Surrogate-model predictions for real and hypothetical materials (not first-principles results):

* CrIn8Sc2 intermetallic in Immm, No. 71: ML-r2SCAN meta-GGA G-modulus 26 GPa
* Ti2NH2 in P-3m1: ML-DFT (PBEsol) G-modulus 116 GPa
* Sc6Ti4Al2In3Rh3 in Amm2, No. 38: ML-DFT (PBEsol) G-modulus 44 GPa
* CaCrSI in P-3m1, No. 164: ML-r2SCAN+rVV10 G-modulus 15 GPa